# Estimates from a network trained on simulations (not first-principles results)

Compound & Functional & Work per unit area to rigidly separate the interface [J/m^2] \\
\hline
monolayer SnO supported on Ta (111) & ML-r²SCAN+rVV10 & 2.27 \\